Pnma La2TiO5(100) on F-43m CdSe(110) by ML-r²SCAN+rVV10 with HSE06 band edges → VBO (La$_2$TiO$_5$ relative to CdSe) -1.65 eV
silver indium telluride (I$\bar{4}$2d, tetragonal), Ag–In exchange defect, charge: 0 by ML-r²SCAN+rVV10 → antisite pair formation energy (nearby sites) 0.85 eV